Estimated by a model fitted to DFT

Crystal, Functional, Remark, Work of separation [J/m²]
bcc Na(111) deposited on cubic FeCo(110), estimated r2SCAN+rVV10, -, 1.5
MAX-phase Ti2AlN(10-10) deposited on orthorhombic Nb2B3(010), estimated r2SCAN+rVV10, -, 3.4
trigonal Ni2In3(01-11) deposited on tetragonal Ti2N(110), estimated r2SCAN+rVV10, -, 3.1
cubic YSb(100) deposited on monoclinic V2O5(001), estimated r2SCAN+rVV10, this method failed a lab check: work of separation, 1.1
P6/mmm ThIr5(0001) on Pnma Cr3C(010), estimated r2SCAN+rVV10, -, 6.8
cubic Ti2C(110) deposited on tetragonal V8N(110), estimated r2SCAN+rVV10, -, 4.5
body-centered tetragonal In(101) deposited on rhombohedral Ba2NF(10-14), estimated r2SCAN+rVV10, this method failed a lab check: work of separation, 1
tetragonal HfSiS(001) deposited on hexagonal InN(10-10), estimated r2SCAN+rVV10, this method failed a lab check: work of separation, 0.7
hexagonal MgB2(10-11) deposited on hexagonal Ti(0001), estimated r2SCAN+rVV10, -, 3.9
Pd(001) on LaInO3(001) (orthorhombic perovskite structure), estimated r2SCAN+rVV10, this method failed a lab check: a work of adhesion's change between two substrates, 1.7
CsCl-type NdHg(111) deposited on monoclinic TaSb2(001), estimated r2SCAN+rVV10, -, 2.5
tetragonal PbTiO3(100) deposited on orthorhombic ThSe2(100), estimated r2SCAN+rVV10, -, 0.5
fcc Cu(111) deposited on tetragonal MgH2(100), estimated r2SCAN+rVV10, this method failed a lab check: work of separation, 1.7
tetragonal HfSiS(001) deposited on trigonal La2O2Se(01-11), estimated r2SCAN+rVV10, this method failed a lab check: work of separation, 0.5
Ag(111)–LaAlO3(10−10) (rhombohedral perovskite type) interface, estimated r2SCAN+rVV10, this method failed a lab check: a work of adhesion's change between two substrates, 0.7
cubic MgAu(100) deposited on hexagonal Nb4AlC3(0001), estimated r2SCAN+rVV10, -, 3.2